Machine-learning estimates, not calculations

{"formula": "β-Si3N4", "case": "substitutional Ga on the Si site immediately neighbouring the N vacancy", "xc": "ML-HSE06", "remark": "shallow levels aren't counted", "-1/-2 level relative to the VBM [eV]": 3.96}
{"formula": "4H-SiC", "case": "nearest-neighbor pair of an extra, interstitial F atom and In at a C site", "xc": "ML-HSE06", "remark": "shallow levels aren't counted", "-1/-2 level relative to the VBM [eV]": 2.29}